Estimates for ideal, clean interfaces

[ML-estimated r2SCAN+rVV10] D8m W5Si3(100)/body-centered cubic V(110) stack: ideal work of separation (W_sep) = 3.88 J/m^2
[ML-estimated r2SCAN+rVV10] monoclinic NdSe2(100)/tetragonal Sr3Ti2O7(001) stack: ideal work of separation (W_sep) = 0.6 J/m^2
[ML-estimated r2SCAN+rVV10] cubic SrTl(111)/bct In(110) stack: ideal work of separation (W_sep) = 1.39 J/m^2
[ML-estimated r2SCAN+rVV10] cubic Tl2PtCl6(110)/rhombohedral AlF3(10-14) stack: ideal work of separation (W_sep) = 0.61 J/m^2
[ML-estimated r2SCAN+rVV10] rhombohedral Zr3O(10-11)/orthorhombic NiGe(011) stack: ideal work of separation (W_sep) = 3.38 J/m^2
[ML-estimated r2SCAN+rVV10] hexagonal PtSb(10-11)/hexagonal LiO(10-10) stack (remark: this method failed a lab check: work of separation): ideal work of separation (W_sep) = 0.63 J/m^2
[ML-estimated r2SCAN+rVV10] monoclinic CaGa4O7(20-1)/hexagonal PrBr3(10-10) stack: ideal work of separation (W_sep) = 0.52 J/m^2
[ML-estimated r2SCAN+rVV10] cubic SrO(100)/orthorhombic InBr(010) stack: ideal work of separation (W_sep) = 0.41 J/m^2
[ML-estimated r2SCAN+rVV10] cubic ZrRh3(110)/cubic PtSn2(111) stack: ideal work of separation (W_sep) = 3.3 J/m^2
[ML-estimated r2SCAN+rVV10] Pt3Sn(111) deposited on Si-terminated La2SiO5(010) (remark: this method failed a lab check: a work of adhesion's change between two substrates): separation work = 0.9 J/m^2
[ML-estimated r2SCAN+rVV10] cubic MgAu(100)/cubic Nb3Sn(100) stack: ideal work of separation (W_sep) = 2.91 J/m^2
[ML-estimated r2SCAN+rVV10] cubic MgAg(110)/face-centered cubic Pt(100) stack: ideal work of separation (W_sep) = 4.18 J/m^2
[ML-estimated r2SCAN+rVV10] I4/mcm SrS2(100) on R-3m Ba3Nb2O8(01-12): ideal work of separation (W_sep) = 1.15 J/m^2
[ML-estimated r2SCAN+rVV10] cubic Fe(110)/tetragonal CuInS2(101) stack (remark: this method failed a lab check: work of separation): ideal work of separation (W_sep) = 2.06 J/m^2
[ML-estimated r2SCAN+rVV10] I4/mcm Ta2Si(112) on P63/mmc Co(0001): ideal work of separation (W_sep) = 4.56 J/m^2
[ML-estimated r2SCAN+rVV10] cubic BaF2(111)/cubic perovskite RbCaF3(100) stack: ideal work of separation (W_sep) = 0.48 J/m^2